{"formula": "Zr3GeO8", "sg": "P-43m", "case": "interstitial O, in the growth that favours it most", "xc": "ML-r2SCAN with HSE06 band edges", "remark": "further charges may be stable", "energy of defect formation with the Fermi level at the gap centre [eV]": 2.93}
{"formula": "La2O2S (lanthanum oxysulphide)", "sg": "P-3m1", "case": "vacant S site, in the growth limit that most favours this defect", "xc": "ML-r2SCAN with HSE06 band edges", "remark": "further charges may be stable", "energy of defect formation with the Fermi level at the gap centre [eV]": -1.01}
{"formula": "amorphous HfMgOxNy (Hf:Mg = 53:47, O:N = 80:20)", "xc": "ML-r2SCAN with HSE06's shift", "remark": "a learned potential made the glass; this method failed a lab check", "estimated Tauc gap [eV]": 4.12}
{"formula": "amorphous Sc0.9Zr0.1O0.94N0.4 on Si3Ge", "xc": "ML-r2SCAN with hybrid band edges", "remark": "a learned potential made the glass; this method failed a lab check", "electron barrier from Si3Ge into Sc0.9Zr0.1O0.94N0.4 [eV]": 1.31}
{"formula": "Ba3SiO5(112)/BeS(110) heterointerface", "xc": "ML-r2SCAN+rVV10 with HSE06 band edges", "hole barrier from Ba3SiO5 into BeS [eV]": 3.10}
{"formula": "CuZn2FeSe4", "sg": "I-4", "case": "Te interstitial defect", "xc": "an ML model of the study of a defect (r2SCAN, against HSE06's band edges)", "remark": "further charges may be stable", "mid-gap defect formation energy in the most favourable chemical-potential limit [eV]": 2.99}
{"formula": "K3Be3As2P", "sg": "P4/nmm", "xc": "ML-DFT-r2SCAN", "κ_L (avg., isotopically pure, 300 K, r2SCAN-BTE) [W/m·K]": 5.4}
{"formula": "Ce2Hf5N9", "sg": "C2/m", "case": "neutral vacant N site, at the N-rich extreme", "xc": "ML-DFT-r2SCAN", "defect formation energy [eV]": 2.80}
{"formula": "Zr4AuIr", "sg": "P4/mcc", "xc": "ML-DFT-r2SCAN", "formation energy per atom [eV per atom]": -0.57}
{"formula": "amorphous Na0.57Zr0.43O1.145", "xc": "ML-r2SCAN+rVV10", "remark": "a learned potential made the glass", "density ρ [g/cm³]": 4.00}
{"formula": "monolayer InSe on Ru(10-11)", "xc": "ML-r2SCAN+rVV10", "unrelaxed work of separation W_sep [J m⁻²]": 3.56}
{"formula": "Au(001) coating on Ca-terminated orthorhombic perovskite-structured CaZrO3(010)", "xc": "ML-r2SCAN+rVV10 with HSE06 band edges", "barrier height Φ_Bn [eV]": 2.83}
{"formula": "Sr2MnInS5", "sg": "P21", "case": "S vacancy diffusion, ion charge: -2, path: the easiest", "xc": "ML-r2SCAN+rVV10 on a learned potential's paths", "barrier height for migration [eV]": 0.72}
{"formula": "Cl2InS", "sg": "Cmcm", "xc": "ML-DFT-r2SCAN", "estimated VBM–CBM gap [eV]": 1.45}
{"formula": "amorphous ZrOxNy (O:N = 52:48)", "xc": "ML-r2SCAN+rVV10", "remark": "a learned potential made the glass", "elastic modulus (E) [GPa]": 151}
{"formula": "BiY3Te6", "sg": "R-3m", "case": "Te migration by the interstitial mechanism, path: the easiest", "xc": "ML-r2SCAN+rVV10 on a learned potential's paths", "barrier height for migration [eV]": 0.49}